formula	theory	remark	zero-frequency dielectric constant
amorphous (ZrO<sub>2</sub>)<sub>0.802</sub>(Nb<sub>2</sub>O<sub>5</sub>)<sub>0.198</sub>	ML-DFT-r2SCAN	a learned potential made the glass	23.9
amorphous (ZnO)<sub>0.616</sub>(GeO<sub>2</sub>)<sub>0.303</sub>(Al<sub>2</sub>O<sub>3</sub>)<sub>0.081</sub>	ML-DFT-r2SCAN	a learned potential made the glass	10.7
amorphous Si<sub>0.68</sub>Hf<sub>0.19</sub>Zr<sub>0.13</sub>O<sub>1.607</sub>N<sub>0.262</sub>	ML-DFT-r2SCAN	a learned potential made the glass	8.0
amorphous Sn64Sb19Zn12Hf5 oxide	ML-DFT-r2SCAN	a learned potential made the glass	14.8